Machine-learning estimates, not calculations

aluminum nitride (AlN), (Ti(Al) + H(i)) complex by ML-predicted HSE06 hybrid DFT → pairing energy for neutral defects (isolated defects minus complex) 2.6 eV
CuAu-I ordered InGaAs2 (P-4m2, No. 115), (Na(Ga) + Sn(In)) complex, chemically ordered alloy by ML-estimated HSE06 hybrid DFT → pairing energy for n-type limit, E_F = E_c (isolated defects minus complex) 0.57 eV